orthorhombic TlF(100)/defect chalcopyrite ZnIn2Te4(001) interface, lattice match 2 / ML-r²SCAN+rVV10 (remark: this method failed a lab check) / ideal work of separation 0.31 J m-2